{"compound": "V2H on AlGaAs2(001)", "method": "ML-r2SCAN with HSE06 band edges", "remark": "this method failed a lab check", "Schottky barrier Φp [eV]": 0.87}